{"compound": "O12Ra4Sb3Sr", "space_group": "#229", "method": "ML-DFT (r2SCAN)", "Drude plasma frequency [eV]": 1.9}
{"compound": "AlNTa2", "space_group": "#225", "system": "neutral vacancy on the aluminum sublattice (V_Al), μ_Al at the Al-rich limit", "method": "ML-DFT (r2SCAN)", "energy of formation [eV]": 0.3}
{"compound": "AsTe3Tl2", "space_group": "#71", "system": "(001) face", "method": "ML-RPBE", "work function φ [eV]": 4.3}
{"compound": "Sc2TaGdC4", "space_group": "P2/m", "method": "ML-DFT (r2SCAN)", "shear modulus of elasticity [GPa]": 121}